Surrogate-model predictions

Cmce Ga(111) on I4/mcm BaTe2(100); estimated r²SCAN+rVV10 (remark: this method failed a lab check: work of separation); work of separation: 0.8 J/m²
BaCu2Se2(101) on top of Sr2NI(0001); estimated r²SCAN+rVV10; work of separation: 0.98 J/m²
TiTc(110) on top of α-W(110); estimated r²SCAN+rVV10; work of separation: 6.81 J/m²
F-43m ZrCoBi(110) on Cmcm DyCl3(021); estimated r²SCAN+rVV10; work of separation: 0.91 J/m²
P63/mmc Ru(0001) on I4/mmm In(001); estimated r²SCAN+rVV10; work of separation: 2.95 J/m²
NbSi2(10-10) on top of ScAlN2(010) [wurtzite (10-10)]; estimated r²SCAN+rVV10 (remark: this method failed a lab check: work of separation); work of separation: 3 J/m²
Mg(0001) on top of SrHfO3(001); estimated r²SCAN+rVV10 (remark: this method failed a lab check: work of separation); work of separation: 0.97 J/m²
Cmcm CaTi2O4(001) on P-31c Ti6O(0001); estimated r²SCAN+rVV10; work of separation: 3.03 J/m²
LaBO3(011) on top of MgNb2O6(100); estimated r²SCAN+rVV10; work of separation: 2.43 J/m²
Au(111) on top of Pd3Sn(111); estimated r²SCAN+rVV10; work of separation: 2.45 J/m²
Pm-3m VIr3(100) on P63/mmc Ti2GaC(0001); estimated r²SCAN+rVV10; work of separation: 6.36 J/m²
FePt(100) on top of Pd4S(100); estimated r²SCAN+rVV10; work of separation: 3.42 J/m²
MgAl2O4(100) on top of Ba2ZnO3(001); estimated r²SCAN+rVV10; work of separation: 2.14 J/m²
P42/mnm Ti2N(110) on I-42m Cu2CdSnTe4(101); estimated r²SCAN+rVV10 (remark: this method failed a lab check: work of separation); work of separation: 3.26 J/m²
β-silicon nitride-type Si3N4(10−10) covered by Ir(111); estimated r²SCAN+rVV10 (remark: this method failed its lab check); work of separation: 2.42 J/m²
Ni3C(11-23) on top of Sn(110); estimated r²SCAN+rVV10; work of separation: 2.74 J/m²